Approximate values from a learned model for possibly hypothetical materials (not first-principles results).

With an ML model of a dielectric-dependent hybrid+SOC, we obtain for PbSn0.5Ti0.5O3/PbTiO3, strained to SrTiO3 (001) (remark: this method failed a lab check) a barrier height for electrons going from PbSn0.5Ti0.5O3 to PbTiO3 of -0.46 eV.

Calculations on a neutral O vacancy in Li7Ti3MnTl4O17 in R-3m (O-rich) with ML-r²SCAN yield a formation energy of 1.09 eV.

With ML-r2SCAN+rVV10 with HSE06 band edges, we obtain for Li(i) in monoclinic LiNd2CuTe4 in Pc, no. 7 (at the chemical potential limit most favorable to the defect) (remark: further charges may be stable) a formation energy with the Fermi level at midgap of 0.58 eV.

Calculations on monolayer BiOI on Sn(101) with ML-r2SCAN+rVV10 yield an energy per unit area to separate the interface into unrelaxed slabs of 0.27 J/m2.

With ML-r2SCAN with HSE06 band edges, we obtain for Be on B's site in LiBO2 in I-42d (remark: further charges may be stable) an acceptor ionization energy (0/−1) of 2.08 eV.

Calculations on a LaNi2(111) [Fd-3m]/FeF2(001) [P42/mnm] stack with ML-r2SCAN+rVV10 with HSE06 band edges (remark: this method failed a lab check) yield an electron Schottky barrier of 1.56 eV.

Calculations on Cu(100)/1L-MoSe2 with ML-r2SCAN+rVV10 with HSE06 band edges (remark: this method failed a lab check) yield an electron Schottky barrier of 0.67 eV.

Calculations on V(Ga)^0 in trigonal Mn2Fe2GaGe in P3m1, no. 156 (Ga-rich conditions) with ML-r²SCAN yield a formation energy of 1.38 eV.

Calculations on HfS2(0001) [P-3m1] with a ScPd3(100) [Pm-3m] overlayer with ML-r2SCAN+rVV10 (remark: this method failed a lab check) yield a work per unit area to separate the interface into two free surfaces of 1.41 J/m2.

With ML-HSE06+SOC, we obtain for In0.625Ga0.375As0.5625P0.4375/In0.375Ga0.625As0.0625P0.9375, strained to AlAs0.375Sb0.625 (001) (remark: this method failed a lab check) a barrier height for electrons going from In0.625Ga0.375As0.5625P0.4375 to In0.375Ga0.625As0.0625P0.9375 of 0.31 eV.

Calculations on the (110) surface of SiRh in Pm-3m with ML-r²SCAN yield a vacuum work function of 4.78 eV.

With ML-r²SCAN, we obtain for Cd3Pt in contact with amorphous ZrO2 (remark: a learned potential made the glass; this method failed a lab check) an effective work function of 3.96 eV.

With ML-r2SCAN+rVV10, we obtain for CsAgO(110) [I4/m] with a Ni3S2(10-11) [R32] overlayer (remark: this method failed a lab check) a work per unit area to separate the interface into two free surfaces of 0.61 J/m2.

Calculations on Al0.3125Ga0.6875As0.0625P0.9375/InAlP (12.5% In), strained to GaAs (001) with ML-HSE06+SOC (remark: this method failed a lab check) yield a barrier height for holes going from Al0.3125Ga0.6875As0.0625P0.9375 to In0.125Al0.875P of 0.40 eV.

Calculations on iridium containing dissolved hydrogen at 500 kelvin with ML-r²SCAN yield a ΔG_seg (bulk → GB) of -0.59 eV.

Calculations on Ba(110) on WO3(001) (monoclinic tungsten trioxide structure) with ML-r2SCAN+rVV10 (remark: this method failed a lab check) yield a reversible work per unit area to separate the interface into two free surfaces of 2.83 J/m2.

With ML-r2SCAN+rVV10, we obtain for Au(111) on Ti-ended Ti5Si3(0001) (Mn5Si3 structure) (remark: this method failed a lab check) a reversible work per unit area to separate the interface into two free surfaces of 3.33 J/m2.

Calculations on the rhombohedral CsTa3Te3 (11-23) surface in R-3m, no. 166 with ML-r2SCAN+D4 yield a surface energy of 0.26 J/m2.

Calculations on hexagonal DyFe3Ga2 in P6/mmm, no. 191 with ML-r²SCAN yield a ΔH_f of -0.26 eV per atom.

With ML-HSE06, we obtain for Si on O's site in BaCu2O2 in I41/amd (remark: further charges may be stable) an acceptor ionization energy (0/−1) of 1.84 eV.

Calculations on triclinic Mn4Si4O13 in P1, no. 1 with ML-r²SCAN yield an α_V/3 at 300 K of 5.0 ×10⁻⁶ K⁻¹.

Calculations on hexagonal Ba2CaB6O12 in P-6m2, no. 187 with ML-HSE06 yield an electronic contribution to the dielectric constant of 2.59.

Calculations on rhombohedral Ga3Co6Ni2Sn9N16 in R-3m, no. 166 with ML-HSE06 yield an estimated energy band gap of 0.00 eV.

Calculations on La0.52Si0.48O1.1N0.43 glass with ML-r²SCAN (remark: a learned potential made the glass) yield a formation energy per atom of -2.81 eV per atom.